A fitted model's guesses for known or invented materials (not first-principles results)

With ML-r2SCAN with HSE06 band edges, we obtain for a Cl substitutional on O in ZrLu2O5 (Cmcm, orthorhombic) (at the chemical potential limit most favorable to the defect) (remark: further charges may be stable) a formation energy ΔEf with the Fermi level at the center of the bandgap of -0.1 eV.
Calculations on a Sn vacancy in SnLi4GeO6 (C2, monoclinic) (at the chemical potential limit most favorable to the defect) with ML-r2SCAN with HSE06 band edges (remark: further charges may be stable) yield a formation energy ΔEf with the Fermi level at the center of the bandgap of 4.2 eV.
Calculations on an In vacancy in InMg3AgS5 (P1, triclinic) (at the chemical potential limit most favorable to the defect) with ML-r2SCAN with HSE06 band edges (remark: further charges may be stable) yield a formation energy ΔEf with the Fermi level at the center of the bandgap of 2.8 eV.
With an ML model of the study of a defect (r2SCAN, against HSE06's band edges), we obtain for Cl at an interstitial site in HgRaFrSb (F-43m, cubic) (remark: further charges may be stable) a defect formation energy (DFE) with EF at the center of the band gap, under defect-favoring growth conditions of 1.4 eV.
With ML-r2SCAN+rVV10 with HSE06 band edges, we obtain for a S vacancy in BeZnS2 (P4_12_12, tetragonal) (at the chemical potential limit most favorable to the defect) (remark: further charges may be stable) a formation energy ΔEf with the Fermi level at the center of the bandgap of 2.1 eV.
Calculations on H at an interstitial site in ScSe2 (C2/m, monoclinic) with an ML model of the study of a defect (r2SCAN, against HSE06's band edges) (remark: further charges may be stable) yield a defect formation energy (DFE) with EF at the center of the band gap, under defect-favoring growth conditions of 1.3 eV.
With ML-r2SCAN with HSE06 band edges, we obtain for a native Tl interstitial in BiTlNaRb (R3m, rhombohedral) (at the chemical potential limit most favorable to the defect) (remark: further charges may be stable) a formation energy ΔEf with the Fermi level at the center of the bandgap of 1.0 eV.
With ML-r2SCAN with HSE06 band edges, we obtain for antisite Se on the As sublattice in Cs3AsSe3 (Pnma, orthorhombic) (at the chemical potential limit most favorable to the defect) (remark: further charges may be stable) a formation energy ΔEf with the Fermi level at the center of the bandgap of 0.8 eV.
Calculations on a Lu substitutional on Zr in ferroelectric orthorhombic ZrO2 (at the chemical potential limit most favorable to the defect) with ML-r2SCAN with HSE06 band edges (remark: further charges may be stable) yield a formation energy ΔEf with the Fermi level at the center of the bandgap of -0.2 eV.
With an ML model of the study of a defect (r2SCAN, against HSE06's band edges), we obtain for a Co substitutional on In in AlInP2 (P-4m2, tetragonal) (remark: further charges may be stable) a defect formation energy (DFE) with EF at the center of the band gap, under defect-favoring growth conditions of 1.5 eV.
Calculations on a native Zn interstitial in Be4ZnTe5 (C2, monoclinic) (at the chemical potential limit most favorable to the defect) with ML-r2SCAN with HSE06 band edges (remark: further charges may be stable) yield a formation energy ΔEf with the Fermi level at the center of the bandgap of 3.3 eV.
With ML-r2SCAN with HSE06 band edges, we obtain for a F substitutional on O in WIn6O12 (R-3, rhombohedral) (at the chemical potential limit most favorable to the defect) (remark: further charges may be stable) a formation energy ΔEf with the Fermi level at the center of the bandgap of -1.2 eV.